Values estimated by a neural network:

* Ba2P2O7 (space group Amm2), (100) surface: ML-r2SCAN meta-GGA VBM depth below vacuum 5.53 eV